The numbers that follow are not calculations or measurements: all are machine-learned estimates of what the specified method would give. Some random noise has been added.

For reference, the ML-predicted HSE06 hybrid DFT pairing energy (positive means attraction) for neutral pair from neutral constituents for interstitial Mo next to interstitial Zr in diamond cubic silicon is 1.03 eV.
Next is the Cr_Ge–Au_Ge pair in zincblende SiGe (ordered mixed crystal), where ML-predicted HSE06 hybrid DFT puts the binding energy of the complex (neutral pair from neutral constituents, positive means attraction) at 0.3 eV.
Our ML-predicted HSE06 hybrid DFT estimate of the pair binding energy for neutral pair from neutral constituents (energy released on pairing) for Hf on Mg's site next to interstitial Pt in MgO (Fm-3m) is 2.5 eV.
The ML-predicted r2SCAN meta-GGA interface segregation energy (lowest-energy interface site minus semiconductor bulk site) for the Al interstitial where ScRu (relaxed from COD 1523180) meets germanium(001) (remark: an idealized interface) is -2.59 eV.
Here the energy of segregation (dopant at the optimal interface site minus dopant in the semiconductor) for interstitial B at the interface that SiGe(001) forms with TiPdGe (remark: an idealized interface) is given by ML-predicted r2SCAN meta-GGA as -2.7 eV.
According to ML-predicted HSE06 hybrid DFT, the binding energy (positive if they attract) (between neutral defects) for a vanadium-for-Mo substitution neighboring Ru in an interstitial position in 2H-molybdenum disulfide equals about 1.4 eV.
Turning to the sulfur–chromium complex (S<sub>N</sub>–Cr<sub>i</sub>) in wurtzite GaN (P6<sub>3</sub>mc), the ML-predicted HSE06 hybrid DFT E<sub>bind</sub> for neutral pair from neutral constituents (energy cost of separating the pair) amounts to 0.8 eV.
Result for F on S's site next to interstitial Ta in zinc-blende ZnS (F-43m), ML-predicted HSE06 hybrid DFT level, pair binding energy (positive means attraction) for neutral defects: 2.1 eV.
Applied to substitutional Bi on the Ge site in the interfacial region of Ir₂Si/germanium(111) (remark: an idealized interface), ML-predicted r2SCAN meta-GGA gives the interface segregation energy (referenced to the dopant inside the semiconductor, negative if the best interface site attracts it) as -0.82 eV.
The ML-predicted r2SCAN meta-GGA result for the dopant segregation energy (best interface site relative to the semiconductor interior, negative if the interface is preferred) of the Al interstitial placed at the thallium (hcp)-on-germanium(110) interface (remark: an idealized interface) is -2.3 eV.
Based on ML-predicted r²SCAN+rVV10, the work of separation after relaxation for the interface between iridium(001) and palladium silicide (0001) (Fe2P type) containing a sheet density of 1.1e15 Zr atoms per cm² (remark: this method has passed no lab check, and failed one on pairs that react) is estimated at 4.2 J/m^2.
The predicted bulk-to-interface transfer energy (dopant energy at the best interface site minus that in the semiconductor) for the Pt interstitial at the interface between titanium aluminide and SiGe(110) (remark: an idealized interface), using ML-predicted r2SCAN meta-GGA, is -2.60 eV.
Question: For interstitial Pd at the boundary between silicon(001) and a film of a-Zr₀.₉Al₀.₁O₁.₉₅ (remark: an idealized interface; a learned potential made the glass), what is the interface segregation energy in ML-predicted r2SCAN meta-GGA? Answer: -0.6 eV.
Note on an interstitial Hf atom at the plane of contact between trivanadium silicide and SiGe(001) (remark: an idealized interface): interface segregation energy (lowest-energy interface site minus semiconductor bulk site) with ML-predicted r2SCAN meta-GGA is -2.7 eV.
For Zn at an interstitial site trapped by the vacancy-centred Bi3V cluster in diamond cubic Si (Fd-3m), ML-predicted HSE06 hybrid DFT gives the incremental binding energy (separate cluster and interstitial minus the combined complex, all neutral) as 2.4 eV.
If you need the binding energy (positive if they attract) (between neutral defects) for the S-N pair (S_Ge–N_i) in zinc-blende SiGe (F-43m, ordered alloy), ML-predicted HSE06 hybrid DFT gives 2.24 eV.
For the Cr adatom in the first coordination shell of the H-on-S substitution in 1L-WS₂, the neutral-state binding energy at the ML-predicted HSE06 hybrid DFT level of theory is about 2.6 eV.
ML-predicted r2SCAN meta-GGA puts the bulk-to-interface transfer energy (dopant energy at the best interface site minus that in the semiconductor) for a substitutional P atom at the interface of Y₂In (relaxed from COD 1539401) on silicon(111) (remark: an idealized interface) at -0.6 eV.
